Estimates, from a fitted model

# ML-estimated band-gap energy [eV]; ML-estimated formation enthalpy [eV/atom]; ML-estimated mean atomic volume [Å³]; ML-estimated melting point [kelvin]; ML-estimated room-temperature thermal conductivity [W/(m K)]
CsSrAsS3.92O0.08 = 2.8 -1.2 29 999 0.81
Mn(BrO3)2 = 2.6 -0.43 15.1 539 2.35
H6CdO4 = 4.9 -1.1 8.7 601 2.70
YBiSO2 (space group Cmc21) = 1.6 -2.3 18.0 1512 1.78
Pr2SeOF2 = 3.2 -3.7 17.8 1862 3.30
LaBe3As3 (space group P63/mmc) = 0.32 -0.68 17.6 1769 6.0
RbZnC3S3N3 = 4.5 -0.16 21 548 1.56
Mn0.9Cd0.1Cl2 = 5.1 -1.6 23 921 1.87
GeSi0.7C0.3 (space group F-43m) = 1.0 0.07 17.9 1270 29.3
Cs4Zn0.3Hg0.7Se4HO0.5 = 1.8 -1.0 35 765 0.364
Cu1.67Ni0.33O = 2.3 -0.69 12.3 1440 4.03
SBI7 = 1.9 -0.02 40 374 0.89
Al0.15In0.85As = 0.71 -0.34 27 1210 6.7
MgPbN2 = 1.3 -0.11 14.9 1364 17.1
Na4Be(GeSe3)2 = 2.5 -0.9 24 932 0.80
BaHgGeS4 = 3.1 -1.0 26 1202 0.74
Al0.93Ga0.07As = 2.2 -0.58 23 1756 26.3
RbYMnSnS5 = 1.7 -1.4 26 1307 1.08
Sr3MnRuO6 = 1.1 -2.5 13.7 1799 1.94
CuBi3S5 = 0.69 -0.34 24 1000 0.76
La2Te2(SiTe3) = 1.0 -1.2 32 1430 0.85
KY(OsO3)2 (space group Pnma) = 0.15 -1.9 12.4 1729 3.56
K3Sb2Br9 = 2.5 -1.2 36 786 0.407
CuGa0.09In0.91Se2 = 1.1 -0.52 24 1202 3.86
Sn0.95Ge0.05S2 = 2.2 -0.50 23 997 3.34
Mn2CuSO8 = 1.9 -1.6 12.2 1056 3.21
Al13K3O21 = 6.5 -3.3 12.5 1940 4.83
HTi2BiO6 = 3.1 -2.4 11.5 1287 1.58
NaSrAlO3 = 5.6 -3.0 14.1 1708 2.49
Cd0.87Cu0.13Cr2S4 = 1.5 -0.9 19.0 1628 3.61
Mn2Te0.5Pt0.5Se = 1.3 -0.55 20 1263 2.69
Cu3Fe2NaSe5 (space group C2/m) = 0.55 -0.46 20 969 1.43